Machine-learning estimates, not calculations

4H-SiC, Pd on the Si sublattice next to the V_Si defect; surrogate HSE06; fixed-charge binding energy (q = -2) 0.18 eV
monoclinic HfO2 (P21/c), In_Hf-V_Hf complex; ML-predicted HSE06; charge-conserving binding energy for In_Hf(-1) + v_Hf(0) → In_Hf–v_Hf(-1) 0.23 eV
monoclinic ZrO2, C on Zr's site next to Fe on Zr's site; ML-HSE06; binding energy for all-neutral constituents 0.54 eV
rutile SnO2, nearest-neighbor pair of a H interstitial and C substituting for O; estimated HSE06; fixed-charge binding energy (q = 0) 1.15 eV
monoclinic Ga2O3, Mo at a Ga site paired with a Ta_Ga substitution; surrogate HSE06; energy released by the reaction Mo_Ga(+1) + Ta_Ga(+2) → Mo_Ga–Ta_Ga(+3) -0.59 eV
wurtzite GaN, Hf substituting for Ga and an interstitial F atom side by side; ML-predicted HSE06; binding energy (positive if they attract) (Hf_Ga(+1) + F_i(+1) → Hf_Ga–F_i(+2)) 0.01 eV
bixbyite In2O3 (Ia-3), La occupying one In site as a nearest neighbour of substitutional B on the In site; estimated HSE06; binding energy (positive if they attract) (Fermi level at the conduction band's bottom) 0.46 eV
β-Si3N4, nearest-neighbor pair of a Zr atom occupying a Si site and a Ti_Si substitution; estimated HSE06; binding energy (positive if they attract) (Ti_Si(0) + Zr_Si(0) → Ti_Si–Zr_Si(0)) 0.09 eV